Machine-learning estimates, not calculations

crystal, symmetry, system, functional, migration barrier [eV]
LiTaO3, R3c, "N migration by the interstitial mechanism, rhombohedral, charge +1", estimated r2SCAN, 1.17
bcc Nb, Im-3m, vacancy-assisted diffusion of substitutional calcium on niobium sites, surrogate r2SCAN, 1.18
BeO, P63mc, "I migration by the interstitial mechanism, wurtzite, charge +1", estimated HSE06, 1.97
tetragonal ZrO₂, P4₂/nmc, "vacancy-assisted diffusion of substitutional silicon on zirconium sites, q = -4", surrogate HSE06, 3.23
α-quartz GeO₂, P3₁21, "carbon hopping between interstitial positions, q = -2", ML-r2SCAN, 1.77
rhombohedral AlLaO₃, R-3c, "chromium hopping between interstitial positions, q = +3", surrogate r2SCAN, 1.91
ZnS, F-43m, "Co migration by the interstitial mechanism, zinc-blende, charge +3", ML-estimated r2SCAN, 1.04
wurtzite AlN, P6₃mc, "vacancy-assisted diffusion of substitutional hafnium on aluminum sites, q = -2", ML-estimated r2SCAN, 2.72
zircon-type HfSiO₄, I4₁/amd, "tungsten hopping between interstitial positions, q = +3", estimated r2SCAN, 1.06
WC-type TaN, P-6m2, vacancy-assisted diffusion of substitutional lutetium on nitrogen sites, surrogate r2SCAN, 4.85
zincblende InP, F-43m, "iodine hopping between interstitial positions, q = -1", estimated HSE06, 0.95
rocksalt MgO, Fm-3m, "chromium hopping between interstitial positions, q = +2", ML-r2SCAN, 0.8